Values estimated by a neural network for possibly hypothetical materials

When the (100) face of tetragonal Mg2CuIr5B2 (space group #127) is calculated with ML-RPBE, the H adsorption energy (RPBE) is -0.81 eV. When the (10-2) face of triclinic Cu2Na3O7 (space group #2) is calculated with an ML model of the study of adsorption in HSE06+D4 (starting from r²SCAN's structures), the adsorption energy ΔE_H calculated with HSE06+D4 is -1.88 eV. When the (012) surface of VRh14Si (space group Pmmm) is calculated with ML-RPBE, the *OH adsorption energy ΔE from RPBE is -0.29 eV. When the (0001) surface of ReAu5Sn3In9 (space group P-3) is calculated with an ML model of the study of adsorption in HSE06 (starting from r²SCAN's structures), the HSE06 adsorption energy of H is -0.14 eV. We ran ML-RPBE on the (10-10) surface of InHf3N2 (space group P63/mmc) and found that its *OH adsorption energy ΔE from RPBE is -1.59 eV. When the (10-10) face of trigonal Lu2ZrN2 (space group #164) is calculated with ML-r²SCAN, the r²SCAN ΔE_ads(N) is -2.41 eV. When the (100) face of tetragonal cadmium silicon diarsenide (CdSiAs2) (space group #122) is calculated with ML-RPBE, the *OH adsorption energy ΔE from RPBE is -0.64 eV. We ran an ML model of the study of adsorption in HSE06+D4 (starting from r²SCAN's structures) on the (116) face of tetragonal YbSmSi2MoRu (space group #119) and found that its E_ads of OH (HSE06+D4) is -1.98 eV. We ran ML-r²SCAN on the (10-10) face of hexagonal Mg5Ti (space group #187) and found that its r²SCAN ΔE_ads(O) is -2.46 eV. We ran an ML model of the study of adsorption in HSE06 (starting from r²SCAN+rVV10's structures) on the (103) surface of ThMnCrSbAsF2 (space group P21/c) and found that its adsorption energy E_ads of CO calculated with the HSE06 hybrid functional is -0.99 eV. We ran ML-r²SCAN on the (30-31) face of hexagonal YbMo2Sb3 (space group #191) and found that its r²SCAN ΔE_ads(H) is -0.63 eV. We ran ML-r²SCAN on the (010) face of orthorhombic Hf6Mn13Bi2As9 (space group #63) and found that its r²SCAN adsorption energy of COOH is -1.03 eV.